| formula | symmetry | case | method | remark | result |
|---|---|---|---|---|---|
| Hg2CdTe2Se(1 0 0) slab | Imm2 | - | ML-r2SCAN+rVV10 | - | IP 5.4 eV |
| Ge4Mn3O10 | Cmce | migration of the Ge vacancy, ion charge: 2, path: the easiest | ML-HSE06 on a learned potential's paths | - | migration energy barrier 1.1 eV |
| BaBeC (barium beryllium carbide) | P4/nmm | - | ML-HSEsol | - | E_f 0.1 eV per atom |
| Mg(10-10)–1L-GeS interface | - | - | ML-r2SCAN+rVV10 with HSE06 band edges | this method failed a lab check | electron Schottky barrier 0.6 eV |
| VSi2O2N3 | Pmn2_1 | - | ML-DFT-r2SCAN | - | average linear thermal expansion coefficient at 300 K 4 10⁻⁶/K |
| amorphous hafnium tungsten aluminum oxide (W/(Hf+W+Al) = 0.13, Al/(Hf+W+Al) = 0.06) | - | - | ML-r2SCAN+rVV10 | a learned potential made the glass | Young's modulus E 123 GPa |
| CdAl4As4S | R3m | - | ML-r2SCAN and r2SCAN+rVV10 | - | ε∞ 7.7 |
| Gd11Lu5O24 (gadolinium lutetium oxide) | C2 | interchange of one Gd atom and one Lu atom, charge: 0 | ML-DFT-r2SCAN | - | defect formation energy E_form of a closely spaced antisite pair 0.0 eV |